Estimated by a model fitted to DFT

4H-SiC in P63mc, nearest-neighbour pair of an interstitial Li atom and O at an interstitial site by ML-HSE06 (remark: shallow levels aren't counted) => energy of the +1/-1 transition below the conduction band bottom 1 eV
α-Al2O3, first-neighbour pair formed by Zn occupying one Al site and B substituting for Al by surrogate HSE06 => binding energy at E_F = mid-gap 0.21 eV
monoclinic ZrO2, nearest-neighbour pair of one Ag atom in place of a host Zr atom and Ga at a site normally held by Zr by ML-estimated HSE06 => complex binding energy for total charge -3 0.17 eV
zinc-blende GaP, extra, interstitial Mn atom next to a Na_i interstitial by ML-predicted HSE06 => binding energy of the complex formed via Mn_i(+2) + Na_i(+1) → Mn_i–Na_i(+3) -0.57 eV